Machine-learning estimates, not calculations

formula & functional & remark & work per unit area to separate the interface into two free surfaces [J/m2] \\
\hline
Ibam V$_{6}$Si$_{5}$ (011)/Fm$\bar{3}$m AcH$_{2}$ (111) & ML-r2SCAN+rVV10 & - & 1.76 \\
P6$_{3}$/mmc Co (0001)/I4/mmm Nd$_{2}$O$_{2}$Te (103) & ML-r2SCAN+rVV10 & this method failed a lab check: work of separation & 1.56 \\
P4/nmm CuMnAs (001)/Fm$\bar{3}$m PtSn$_{2}$ (111) & ML-r2SCAN+rVV10 & - & 1.95 \\
R$\bar{3}$ Ba$_{2}$BiSbO$_{6}$ (0001)/P$\bar{3}$m1 CaI$_{2}$ (0001) & ML-r2SCAN+rVV10 & - & 0.23 \\